Estimated by a model fitted to DFT

ML-estimated HSE06 gives the nearest-neighbour pair of Sc substituting for Ge and Y at a site normally held by Ge in α-quartz GeO2 a binding energy associated with Sc_Ge(0) + Y_Ge(+1) → Sc_Ge–Y_Ge(+1) of 1.66 eV.
estimated HSE06 gives a single Ag atom replacing Ga with substitutional Cu on the Ga site as its nearest neighbour in zinc-blende GaAs (space group F-43m) a binding energy of the -3 complex of -0.33 eV.
ML-HSE06 predicts that Fe at a site normally held by Ga in the first coordination shell of one Re atom in place of a host Ga atom in wurtzite GaN (space group P63mc) has a pair binding energy for a Fermi level at the valence band's top of 0.03 eV.
surrogate HSE06 gives Cd on Si's site next to interstitial Na in alpha-quartz SiO2 (space group P3221) a binding energy for Cd_Si(0) + Na_i(+1) → Cd_Si–Na_i(+1) of 0.75 eV.
ML-predicted HSE06 gives a complex of Li occupying one Al site and one Sc atom in place of a host Al atom at nearest-neighbour separation in α-Al2O3 a neutral binding energy of 0.48 eV.
estimated HSE06 predicts that Bi in place of one Si atom next to a P_Si substitution in 4H-SiC (space group P63mc) has a stabilization energy of the pair in Bi_Si(-1) + P_Si(+1) → Bi_Si–P_Si(0) of 0.55 eV.
estimated HSE06 predicts that the F-on-Sb substitution as a nearest neighbour of an interstitial Cl atom in zinc-blende GaSb has a complex binding energy with E_F at the valence band's top of 0.89 eV.
ML-HSE06 predicts that the Ba_Hf-O_i complex in monoclinic HfO2 has a binding energy (positive if they attract) (between neutral defects) of 1.6 eV.
ML-HSE06 gives Se on Si's site next to interstitial Cr in silicon a binding energy of the neutral pair of 0.98 eV.
estimated HSE06 gives Mg at a Zr site next to a N_i interstitial in m-ZrO2 a complex binding energy, Mg_Zr(-2) + N_i(-1) → Mg_Zr–N_i(-3) of -0.04 eV.
estimated HSE06 predicts that Cl on N's site next to interstitial Cr in cubic BN has a neutral binding energy of 2.17 eV.
ML-HSE06 gives a nearest-neighbor pair of a vacancy on the O site and Mo replacing a Ga atom in beta-Ga2O3 (space group C2/m) a Fermi-level-dependent binding energy at the conduction band's bottom of 0.4 eV.